Surrogate-model predictions

[ML-estimated r2SCAN+rVV10] Na(110) bonded to LaGaO₃(010) (remark: this method failed a lab check: a work of adhesion's change between two substrates): separation work = 2.3 J m-2
[ML-estimated r2SCAN+rVV10] TiSi₂(010) (Fddd)/CuAl₂(110) (I4/mcm): ideal work of separation (W_sep) = 2.7 J m-2
[ML-estimated r2SCAN+rVV10] SiO₂(001) (P4₁2₁2)/K₂SnCl₆(100) (Fm3̄m): ideal work of separation (W_sep) = 1.6 J m-2
[ML-estimated r2SCAN+rVV10] Pm-3m LuMg(100) on Fd-3m YRh2(110): ideal work of separation (W_sep) = 4.4 J m-2
[ML-estimated r2SCAN+rVV10] SrGa₄(103) (I4/mmm)/Ni₂Si(100) (Pnma): ideal work of separation (W_sep) = 2.6 J m-2
[ML-estimated r2SCAN+rVV10] Fm-3m VN(100) on R-3m RbLuO2(0001) (remark: this method failed a lab check: work of separation): ideal work of separation (W_sep) = 0.4 J m-2
[ML-estimated r2SCAN+rVV10] SmSI(0001) (R3̄m)/TeO₂(110) (P4₁2₁2): ideal work of separation (W_sep) = 0.2 J m-2
[ML-estimated r2SCAN+rVV10] F-43m SiC(110) on P42/mnm FeGa3(101): ideal work of separation (W_sep) = 3 J m-2
[ML-estimated r2SCAN+rVV10] Pt₃Sn(111) bonded to YTaO₄(010) (remark: this method failed a lab check: a work of adhesion's change between two substrates): separation work = 0.7 J m-2
[ML-estimated r2SCAN+rVV10] SrAg₅(112̄1) (P6/mmm)/Nb₃Ge(100) (Pm3̄n): ideal work of separation (W_sep) = 2.5 J m-2
[ML-estimated r2SCAN+rVV10] Ni₂Si(001) (Pnma)/SiO₂(110) (I4̄2d) (remark: this method failed a lab check: work of separation): ideal work of separation (W_sep) = 1.8 J m-2
[ML-estimated r2SCAN+rVV10] IrO₂(101) (P4₂/mnm)/WSi₂(110) (I4/mmm): ideal work of separation (W_sep) = 3.5 J m-2
[ML-estimated r2SCAN+rVV10] Gd₂BiO₂(001) (I4/mmm)/FePt(100) (P4/mmm): ideal work of separation (W_sep) = 3.3 J m-2
[ML-estimated r2SCAN+rVV10] Ga(010) bonded to Pt-ended PtCoO₂(0001) (remark: this method has passed no lab check, and failed one on pairs that react): separation work = 4.5 J m-2
[ML-estimated r2SCAN+rVV10] Fm-3m HfN(100) on Cmcm ScGe(111): ideal work of separation (W_sep) = 2 J m-2
[ML-estimated r2SCAN+rVV10] AlSb(110) (F4̄3m)/RbHoS₂(101̄4) (R3̄m): ideal work of separation (W_sep) = 0.5 J m-2
[ML-estimated r2SCAN+rVV10] Nb(110) bonded to TaN-ended Ta₂N(101̄1) (remark: this method has passed no lab check, and failed one on pairs that react): separation work = 3.5 J m-2
[ML-estimated r2SCAN+rVV10] Zr₅Si₃(101̄0) (P6₃/mcm)/Sb₂Se₃(100) (Pnma) (remark: this method failed a lab check: work of separation): ideal work of separation (W_sep) = 2.7 J m-2
[ML-estimated r2SCAN+rVV10] Pmmn Ag3Sn(100) on Fddd RuAl2(111) (remark: this method failed a lab check: work of separation): ideal work of separation (W_sep) = 2.1 J m-2
[ML-estimated r2SCAN+rVV10] Pd₃B(110) (Pnma)/Li₃Sb(100) (Fm3̄m) (remark: this method failed a lab check: work of separation): ideal work of separation (W_sep) = 2.2 J m-2
[ML-estimated r2SCAN+rVV10] HoTl(111) (Pm3̄m)/TbHg(110) (Pm3̄m): ideal work of separation (W_sep) = 2.1 J m-2
[ML-estimated r2SCAN+rVV10] Cr₃C(001) (Pnma)/LaRu₂(111) (Fd3̄m): ideal work of separation (W_sep) = 3.3 J m-2
[ML-estimated r2SCAN+rVV10] PtAl(110) (P2₁3)/Y₂Ti₂O₇(110) (Fd3̄m) (remark: this method failed a lab check: work of separation): ideal work of separation (W_sep) = 1.7 J m-2
[ML-estimated r2SCAN+rVV10] Au(001) bonded to Ta-ended Ta₂AlC(0001) (remark: this method has passed no lab check, and failed one on pairs that react): separation work = 4.2 J m-2